formula & space group & theory & electron effective mass m* [m_e] \\
\hline
trigonal O3OsTi & P32, no. 145 & ML-r²SCAN+U & 3.4 \\
orthorhombic F5SbV & Pna21, no. 33 & ML-r²SCAN+U & 1.46 \\